Estimates for ideal, clean interfaces

[ML-estimated r2SCAN+rVV10] orthorhombic MoGe2 (101)/tetragonal ZrS (001) interface: work of separation = 1.35 J m-2
[ML-estimated r2SCAN+rVV10] face-centered cubic Ni (100)/NaCl-type NaH (100) interface (remark: this method failed a lab check: work of separation): work of separation = 1.51 J m-2
[ML-estimated r2SCAN+rVV10] Fd-3m C(111) on Pnma YF3(010): work of separation = 0.27 J m-2
[ML-estimated r2SCAN+rVV10] R-3m TlBiS2(0001) on Pnma BaI2(101): work of separation = 0.25 J m-2
[ML-estimated r2SCAN+rVV10] hexagonal Nb2AlC (10-10)/tetragonal ZrH2 (112) interface: work of separation = 1.68 J m-2
[ML-estimated r2SCAN+rVV10] Pnnm CuSe2(101) on C2/m TiO(20-1): work of separation = 2.83 J m-2
[ML-estimated r2SCAN+rVV10] I4/mcm CoSn2(101) on P4/mmm CoPt(100): work of separation = 3.02 J m-2
[ML-estimated r2SCAN+rVV10] cubic NiAl (110)/tetragonal TaO2 (110) interface: work of separation = 1.57 J m-2
[ML-estimated r2SCAN+rVV10] perovskite Ti3AlN (111)/CrB-type NiB (110) interface: work of separation = 4.44 J m-2
[ML-estimated r2SCAN+rVV10] cubic ScAl3 (111)/trigonal Ag2F (10-10) interface: work of separation = 2.73 J m-2
[ML-estimated r2SCAN+rVV10] orthorhombic MoGe2 (001)/rhombohedral Ni3Se2 (10-11) interface: work of separation = 1.87 J m-2
[ML-estimated r2SCAN+rVV10] tetragonal InBi (102)/cubic ZrO2 (110) interface (remark: this method failed a lab check: work of separation): work of separation = 0.62 J m-2